Machine-learning estimates, not calculations

* diamond-cubic Ge in Fd-3m, 1NN complex of one N atom in place of a host Ge atom with a single Be atom replacing Ge: ML-HSE06 binding energy (positive if they attract) (Fermi level at the conduction band's bottom) 0.22 eV
* rhombohedral LaAlO3, interstitial Mn atom in the first coordination shell of the Fe_La substitutional defect: ML-estimated HSE06 binding energy with pair and constituents neutral 2.79 eV
* zircon (ZrSiO4), 1NN complex of Sr occupying one Si site with Sc at a site normally held by Si: ML-HSE06 (remark: shallow levels aren't counted) transition level above valence band (+1/0) 0.9 eV
* h-BN in P63/mmc, Na interstitial as a nearest neighbour of Co at an interstitial site: ML-estimated HSE06 binding energy (positive if they attract) (between neutral defects) 2.16 eV
* fluorite CaF2, P_F-Sn_Ca complex: ML-predicted HSE06 (remark: shallow levels aren't counted) energy of the 0/-2 transition below the conduction band bottom 2.73 eV
* 3C-SiC in F-43m, K_i defect next to S at a site normally held by Si: ML-predicted HSE06 (remark: shallow levels aren't counted) thermodynamic charge transition level (+2/+1) from the valence band 1.21 eV
* β-Ga2O3, Ti_Ga-Li_i complex: estimated HSE06 association energy for Ti_Ga(0) + Li_i(+1) → Ti_Ga–Li_i(+1) 0.03 eV
* monoclinic HfO2 in P21/c, interstitial Be atom and the Si_O substitutional defect on neighbouring sites: ML-HSE06 binding energy (positive if they attract) (Si_O(-2) + Be_i(+2) → Si_O–Be_i(0)) 2.31 eV
* 2H-MoS2 in P63/mmc, substitutional Ta on the Mo site paired with a single Ca atom replacing Mo at nearest-neighbour distance: estimated HSE06 binding energy at E_F = mid-gap -0.51 eV
* zinc-blende GaAs, nearest-neighbor pair of As replacing a Ga atom and an Al_Ga substitution: estimated HSE06 Fermi-level-dependent binding energy at the conduction band's bottom 0.08 eV
* hexagonal La2O3, extra Mn atom between lattice sites in the first coordination shell of Mg on the La sublattice: estimated HSE06 reaction energy gain for Mg_La(-1) + Mn_i(+4) → Mg_La–Mn_i(+3) 1.67 eV
* wurtzite AlN, C interstitial with charge 0: ML-predicted r2SCAN migration barrier 1.84 eV
* rutile GeO2 in P42/mnm, complex of Mo substituting for Ge and the B_Ge substitutional defect at nearest-neighbour separation: surrogate HSE06 Fermi-level-dependent binding energy at the valence band's top 0.58 eV
* alpha-Al2O3 in R-3c, complex of an extra, interstitial hydrogen atom and a nickel interstitial: ML-estimated HSE06 (remark: shallow levels aren't counted) +3/+2 charge-state transition energy above the VBM 2.45 eV
* rutile (TiO2), interstitial Cu next to interstitial K: ML-estimated HSE06 (remark: shallow levels aren't counted) thermodynamic charge transition level (+3/+2) from the valence band 1.6 eV
* orthorhombic Si2N2O, O replacing a N atom paired with a V_O vacancy: ML-estimated HSE06 charge-conserving binding energy for O_N(-1) + v_O(-2) → O_N–v_O(-3) 0.51 eV
* crystalline InGaZnO4, with Ga and Zn ordered in rows, Mg substituting for Ga adjacent to Li occupying one Zn site: estimated HSE06 binding energy (positive if they attract) (Li_Zn(0) + Mg_Ga(0) → Li_Zn–Mg_Ga(0)) 0.29 eV
* zinc-blende SiGe, one Sr atom in place of a host Si atom immediately neighbouring interstitial F, an ordered alloy: surrogate HSE06 (remark: shallow levels aren't counted) charge transition level (+1/-1) below the conduction band minimum 0.75 eV
* zinc-blende AlAs in F-43m, V_As defect in the first coordination shell of one Li atom in an interstitial position: ML-predicted HSE06 binding energy (positive if they attract) (v_As(-1) + Li_i(+1) + 2 e⁻ → v_As–Li_i(-2)) 1.2 eV
* periclase (MgO), substitutional Te on the O site and the B-on-Mg substitution on neighbouring sites: ML-predicted HSE06 binding energy in the neutral charge state 1.82 eV
* tetragonal ZrO2, interstitial Au with charge -1: ML-predicted r2SCAN diffusion barrier 1.33 eV
* wurtzite ZnO, nearest-neighbor pair of As replacing an O atom and an Al_Zn substitution: estimated HSE06 complex binding energy, Al_Zn(+1) + As_O(-1) → Al_Zn–As_O(0) 0.71 eV
* wurtzite BeO, single Cl atom replacing O as a nearest neighbour of Mg occupying one Be site: ML-predicted HSE06 binding energy at E_F = the valence band's top 0.26 eV
* 2H-WS2 in P63/mmc, nearest-neighbor pair of a Ta_W substitution and Mo on the W site: ML-HSE06 binding energy in the neutral charge state -0.16 eV